Estimates for ideal, clean interfaces

Task: estimate the ML-predicted r2SCAN+rVV10 result for Pm-3m SrTiO3(110) on F-43m GaSb(110).
Answer: work of separation 0.47 J/m2

Task: estimate the ML-predicted r2SCAN+rVV10 result for Fd-3m NdPt2(111) on Fddd RuGa2(001) (remark: this method failed a lab check: work of separation).
Answer: work of separation 3.16 J/m2

Task: estimate the ML-predicted r2SCAN+rVV10 result for Fm-3m Cu(111) on Pnma SrCO3(001) (remark: this method failed a lab check: work of separation).
Answer: work of separation 0.42 J/m2

Q: What does ML-predicted r2SCAN+rVV10 give for Fd-3m LaNi2(110)/R-3m RbLuSe2(10-14) (remark: this method failed a lab check: work of separation)?
A: The work of separation is 0.82 J/m2.

Q: What does ML-predicted r2SCAN+rVV10 give for I4/mmm TaNi2(110) on Pnma Sn2S3(001) (remark: this method failed a lab check: work of separation)?
A: The work of separation is 2.5 J/m2.

Task: estimate the ML-predicted r2SCAN+rVV10 result for Fd-3m Ge(110)/R-3m KYS2(10-14).
Answer: work of separation 0.62 J/m2

Task: estimate the ML-predicted r2SCAN+rVV10 result for Fm-3m K2Se(110)/P31c Si3N4(10-10).
Answer: work of separation 1.95 J/m2

Q: What does ML-predicted r2SCAN+rVV10 give for P63/mmc Re(10-10) on Pm-3m RbCaF3(100) (remark: this method failed a lab check: work of separation)?
A: The work of separation is 0.82 J/m2.